Compound, Theory, Remark, Static dielectric constant ε0
Si0.74B0.26O0.416N0.97 glass, ML-DFT-r2SCAN, a learned potential made the glass, 6.6
amorphous Ta88Nb12 oxide, ML-DFT-r2SCAN, a learned potential made the glass, 20
P0.64Al0.36O0.982N0.772 glass, ML-DFT-r2SCAN, a learned potential made the glass, 7.0
83.1ZnO–14.4SiO2–2.6In2O3 glass (mol%), ML-DFT-r2SCAN, a learned potential made the glass, 11
46In2O3–54HfO2 glass (mol%), ML-DFT-r2SCAN, a learned potential made the glass, 18
52HfO2–48SrO glass (mol%), ML-DFT-r2SCAN, a learned potential made the glass, 15
Al0.94Mg0.06O0.912N0.372 glass, ML-DFT-r2SCAN, a learned potential made the glass, 9
amorphous Si51Al38B11 oxynitride with 12% N, ML-DFT-r2SCAN, a learned potential made the glass, 5.7
Hf0.55La0.32Si0.13O0.882N0.639 glass, ML-DFT-r2SCAN, a learned potential made the glass, 22
amorphous Ge37Sb22As5Se36, ML-DFT-r2SCAN, a learned potential made the glass, 25
Ge26Mg13Si5Te56 glass, ML-DFT-r2SCAN, a learned potential made the glass, 20
42.9In2O3–31.9WO3–14.3Ga2O3–10.9La2O3 glass (mol%), ML-DFT-r2SCAN, a learned potential made the glass, 17
As34Al9Sb8Te49 glass, ML-DFT-r2SCAN, a learned potential made the glass, 24
amorphous Sb57B43 oxynitride with 52% N, ML-DFT-r2SCAN, a learned potential made the glass, 17
29.9Al2O3–57.1ZnO–13HfO2 glass (mol%), ML-DFT-r2SCAN, a learned potential made the glass, 11
56.4K2O–29.1HfO2–14.5In2O3 glass (mol%), ML-DFT-r2SCAN, a learned potential made the glass, 11
Sb42As16Ge10Se32 glass, ML-DFT-r2SCAN, a learned potential made the glass, 27
amorphous Nb91N9 oxide, ML-DFT-r2SCAN, a learned potential made the glass, 24
57.4In2O3–27.8Ga2O3–14.8WO3 glass (mol%), ML-DFT-r2SCAN, a learned potential made the glass, 15
71HfO2–11TiO2–11ZrO2–7SiO2 glass (mol%), ML-DFT-r2SCAN, a learned potential made the glass, 19
57.8CaO–15.6Al2O3–26.6SiO2 glass (mol%), ML-DFT-r2SCAN, a learned potential made the glass, 10
amorphous Na19As12Te36Ga33, ML-DFT-r2SCAN, a learned potential made the glass, 16
65.5Nb2O5–9.1Ta2O5–18.2TiO2–7.3Ga2O3 glass (mol%), ML-DFT-r2SCAN, a learned potential made the glass, 22
76.5WO3–23.5Al2O3 glass (mol%), ML-DFT-r2SCAN, a learned potential made the glass, 8